Crystal & Symmetry & System & Method & Remark & Result \\
\hline
rhombohedral NbFe$_5$Si$_2$ & R$\bar{3}$m, no. 166 & - & ML-r²SCAN & - & energy of formation -0.20 eV per atom \\
junction between K$_x$Ag$_{1-x}$TaO$_3$ (x = 0.5) and CaSnO$_3$ on SrTiO$_3$(001) & - & - & an ML model of a dielectric-dependent hybrid+SOC & this method failed a lab check & hole barrier from the first layer into the second 1.03 eV \\
tetragonal Sr$_8$Sb$_5$At & I$\bar{4}$, no. 82 & - & ML-HSE06 & - & predicted band gap 1.62 eV \\
Ag6MoF12 & R-3 & - & ML-r2SCAN+rVV10 & - & energy of formation -1.72 eV per atom \\
orthorhombic BaYCuS$_3$ & Cmcm, no. 63 & - & ML-r²SCAN & - & shear modulus 32.2 GPa \\
tetragonal Ti$_2$Mg$_3$ & P4/m, no. 83 & - & ML-r²SCAN & - & energy of formation 0.06 eV per atom \\
junction between Hg$_{0.375}$Zn$_{0.625}$S$_{0.625}$Se$_{0.375}$ and AlAs$_{1-x}$P$_x$ (x = 0.375) on Hg$_{0.3125}$Zn$_{0.6875}$Se(110) & - & - & ML-HSE06+SOC & this method failed a lab check & electron barrier from the first layer into the second 0.81 eV \\
amorphous B68Mg23Cu9 oxide & - & - & ML-r2SCAN+rVV10 & a learned potential made the glass & Young's modulus 60 GPa \\
non-crystalline Y$_2$O$_3$–SiO$_2$–Al$_2$O$_3$ (48 mol% Y$_2$O$_3$, 40 mol% SiO$_2$, 12 mol% Al$_2$O$_3$) & - & - & ML-r²SCAN & a learned potential made the glass & static dielectric constant 13.2 \\
TiSi/InGaP$_2$ (001) stack & - & - & ML-r²SCAN & - & interface energy 0.48 J/m² \\
monoclinic Sr(SCN)$_2$ & C2/c, no. 15 & La at the Sr position (La$_\text{Sr}$) & ML-r2SCAN with HSE06 band edges & further charges may be stable & transition level above valence band (+1/0) 3.53 eV \\
orthorhombic Am$_4$Ti$_3$Cr$_3$Ru$_2$O$_{24}$ & Cmmm, no. 65 & - & ML-r2SCANh & - & static permittivity 33.5 \\